Output of a DFT surrogate for real and hypothetical materials:

ML-r²SCAN gives amorphous Ta0.71In0.2W0.09Ox (remark: a learned potential made the glass) a static dielectric constant of 17.2.
ML-r²SCAN predicts that Ti4BiTe in P-31m has a shear elastic modulus of 35.1 GPa.
ML-r²SCAN and r²SCAN+rVV10 gives Zn3Te2Se in Cc an electronic part of the relative permittivity (ε_el) of 7.45.
ML-r²SCAN predicts that a neutral Al vacancy in Zn17Al2 in R-3m (Al-rich) has a defect formation enthalpy ΔH_f of 0.25 eV.
ML-PBEsol+U gives Cu3NiO4 in Pmn21, no. 31 (remark: without LO-TO splitting) an ω_max(Γ) of 589 1/cm.
ML-r²SCAN+rVV10 gives a Tl(0001)/scheelite-structured SrMoO4(112) stack (remark: this method failed a lab check) a W_sep of 0.41 J/m^2.
ML-r²SCAN predicts that tungsten containing dissolved potassium at 900 kelvin has a grain boundary segregation free energy of -2.68 eV.
ML-r²SCAN predicts that Y3Pd4In7 (11-3) in C2/m, no. 12 has a work function φ of 4.05 eV.
ML-HSE06 with spin–orbit coupling predicts that In0.0625Ga0.9375As/In0.75Ga0.25P on InP(001) (remark: this method failed a lab check) has a conduction band step from the first layer to the second layer of 0.21 eV.
ML-r²SCAN+rVV10 predicts that a film of hexagonal C(0001) on hexagonal LaSeF(10-10), fit 3 (remark: this method failed a lab check) has a W_sep of 0.22 J/m^2.
ML-r²SCAN gives Sr6GeO7 in C2/c, no. 15 a direction-averaged coefficient of linear thermal expansion (CLTE) at 300 K of 14.2 ppm/°C.
ML-r²SCAN+rVV10 predicts that BaWS4 in I41/a (at 300 K) has a κ_lat without phonon-isotope scattering of 1.18 W/mK.
ML-r²SCAN+rVV10 predicts that a film of trigonal MgBe2N2(0001) on trigonal Mg3Nb6O11(10-10) (remark: this method failed a lab check) has a W_sep of 1.45 J/m^2.
an ML model of the study of a defect (r²SCAN, against HSE06's band edges) gives H_i in strontium titanium oxide in Pm-3m, no. 221 (remark: further charges may be stable) a defect formation energy at mid-gap under the most favorable growth conditions of 0.45 eV.
ML-r²SCAN gives ZrGe2 on Ge(111) a γ_int of 0.99 J/m^2.
ML-r²SCAN predicts that Ba3KN6 in P2/m has an ε(0) of 18.9.